Estimated by a model fitted to DFT

P6/mmm YSi2(10-10) on C2/m TaSb2(001) was studied in surrogate r2SCAN+rVV10, where its work of separation equals 2.5 J/m².

Within surrogate r2SCAN+rVV10, cubic TiIr3(110) deposited on palmierite-type Ba3V2O8(01-15) (remark: this method failed a lab check: work of separation) is found to have a work of separation of 1.5 J/m².